Surrogate-model predictions for materials that may not exist

Calculations on Os<sub>3</sub>Hf/a-HfO<sub>2</sub>, with 7 interfacial O atoms per nm² with ML-r²SCAN (remark: a learned potential made the glass; this method failed a lab check) yield an effective metal work function of 4.50 eV.

With ML-r²SCAN, we obtain for Fe3Sn on amorphous HfO2 (remark: a learned potential made the glass; this method failed a lab check) an effective metal work function of 4.41 eV.

Calculations on CdCu/a-ZrO<sub>2</sub> with ML-r²SCAN (remark: a learned potential made the glass; this method failed a lab check) yield an effective metal work function of 3.92 eV.

With ML-r²SCAN, we obtain for Y<sub>3</sub>Ag/a-Al<sub>2</sub>O<sub>3</sub>, with 4.5 interfacial O atoms per nm² (remark: a learned potential made the glass; this method failed a lab check) an effective metal work function of 3.30 eV.

Calculations on Rh<sub>3</sub>Ca/a-ZrO<sub>2</sub> with ML-r²SCAN (remark: a learned potential made the glass; this method failed a lab check) yield an effective metal work function of 3.88 eV.

With ML-r²SCAN, we obtain for Pb<sub>3</sub>Mo/a-ZrO<sub>2</sub> (remark: a learned potential made the glass; this method failed a lab check) an effective metal work function of 4.14 eV.

With ML-r²SCAN, we obtain for largely disordered CuW/a-SiO<sub>2</sub> (remark: a learned potential made the glass; this method failed a lab check) an effective metal work function of 4.10 eV.

Calculations on Cr/a-HfSiO<sub>4</sub> with ML-r²SCAN (remark: a learned potential made the glass; this method failed a lab check) yield an effective metal work function of 4.20 eV.